Estimates for ideal, clean interfaces

ZnS (110) [F-43m] covered by HfGeTe4 (010) [Cmc2_1]; ML-predicted r²SCAN+rVV10; separation work 0.33 J m-2
As2Te3 (001) [C2/m] covered by LaCu2 (0001) [P6/mmm]; ML-predicted r²SCAN+rVV10 (remark: this method failed a lab check: work of separation); separation work 2.19 J m-2
Nb3Ge (111) [Pm-3n] covered by NbAu2 (10-10) [P6/mmm]; ML-predicted r²SCAN+rVV10; separation work 4.56 J m-2
Bi2Te2Se (0001) [R-3m] covered by Si (110) [Fd-3m]; ML-predicted r²SCAN+rVV10; separation work 0.46 J m-2
Sr3SnO (100) [Pm-3m] covered by Ti5Al2C3 (0001) [R-3m]; ML-predicted r²SCAN+rVV10; separation work 2.07 J m-2
CuSbS2 (001) [Pnma] covered by CoSn2 (100) [I4/mcm]; ML-predicted r²SCAN+rVV10 (remark: this method failed a lab check: work of separation); separation work 0.59 J m-2
NiFe2O4 (100) [Imma] [spinel (110)] covered by Ni3Si (110) [Pm-3m]; ML-predicted r²SCAN+rVV10 (remark: this method failed a lab check: work of separation); separation work 2.49 J m-2
Er2O2Se (0001) [P-3m1] covered by Ti5Si3 (0001) [P6_3/mcm]; ML-predicted r²SCAN+rVV10 (remark: this method failed a lab check: work of separation); separation work 2 J m-2
Fm-3m HgF2(110) on R-3c GaF3(10-14); ML-predicted r²SCAN+rVV10; separation work 0.91 J m-2
Cu (001) bonded to ZnAl2O4 (001) (spinel type); ML-predicted r²SCAN+rVV10 (remark: this method failed a lab check: a work of adhesion's change between two substrates); ideal work of separation (W_sep) 0.99 J m-2
Mo5Ge3 (101) [I4/mcm] covered by HfSi2 (001) [Cmcm]; ML-predicted r²SCAN+rVV10; separation work 3.31 J m-2
Mo2C (101) [Pbcn] covered by Ti2InN (10-10) [P6_3/mmc]; ML-predicted r²SCAN+rVV10; separation work 3.02 J m-2
TbHg (110) [Pm-3m] covered by AlB2 (10-12) [P6/mmm]; ML-predicted r²SCAN+rVV10; separation work 2.63 J m-2
C2/c BiO2(100) on P-4m2 Si3Ge(112) [diamond structure (110)]; ML-predicted r²SCAN+rVV10; separation work 2.24 J m-2
Sr3SnO (110) [Pm-3m] covered by TmTl (110) [Pm-3m]; ML-predicted r²SCAN+rVV10; separation work 1.15 J m-2
TbPO4 (110) [I4_1/amd] covered by ScVO4 (110) [I4_1/amd]; ML-predicted r²SCAN+rVV10; separation work 1.54 J m-2
ZnCN2 (110) [I-42d] covered by Na (110) [Im-3m]; ML-predicted r²SCAN+rVV10 (remark: this method failed a lab check: work of separation); separation work 0.82 J m-2
Im-3m Mo(100) on P4/mmm CuAu(001); ML-predicted r²SCAN+rVV10; separation work 4.27 J m-2
Pnma GeSe(100) on Pnma GeS(100); ML-predicted r²SCAN+rVV10; separation work 0.51 J m-2
YF3 (010) [Pnma] covered by HfSiO4 (101) [I4_1/amd]; ML-predicted r²SCAN+rVV10; separation work 0.94 J m-2
I-42m Cu2CdSiTe4(001) on Pm-3m CsBr(110); ML-predicted r²SCAN+rVV10; separation work 0.35 J m-2
Pb (110) [Fm-3m] covered by NdMg2 (110) [Fd-3m]; ML-predicted r²SCAN+rVV10; separation work 1.62 J m-2
P63/mmc AlTi4N3(0001) on Pnma PtSi(011); ML-predicted r²SCAN+rVV10; separation work 4.09 J m-2
P63/mmc TaS2(0001) on P63/mmc Ti2AlN(0001); ML-predicted r²SCAN+rVV10; separation work 3.26 J m-2
TiO2 (110) [P4_2/mnm] covered by CoSi2 (110) [Fm-3m]; ML-predicted r²SCAN+rVV10 (remark: this method failed a lab check: work of separation); separation work 1.37 J m-2
CaS (100) [Fm-3m] covered by Nd2O2S (0001) [P-3m1]; ML-predicted r²SCAN+rVV10; separation work 0.58 J m-2
Pnma Ir2Si(001) on I4/mmm Ba2ZnN2(001); ML-predicted r²SCAN+rVV10 (remark: this method failed a lab check: work of separation); separation work 2.09 J m-2
YVO4 (100) [I4_1/amd] covered by Ti3Se4 (10-10) [P6_3/m]; ML-predicted r²SCAN+rVV10 (remark: this method failed a lab check: work of separation); separation work 1.28 J m-2
TiC (100) [Fm-3m] covered by NbTe4 (100) [P4/mcc]; ML-predicted r²SCAN+rVV10; separation work 0.65 J m-2
Hf2Ge (112) [I4/mcm] covered by FePt (101) [P4/mmm]; ML-predicted r²SCAN+rVV10; separation work 3.59 J m-2
Ni2Si (100) [Pnma] covered by TaC (100) [Fm-3m]; ML-predicted r²SCAN+rVV10; separation work 3.57 J m-2
CaGa2As2 (10-14) [R-3m] covered by CuSe2 (010) [Pnnm]; ML-predicted r²SCAN+rVV10 (remark: this method failed a lab check: work of separation); separation work 0.72 J m-2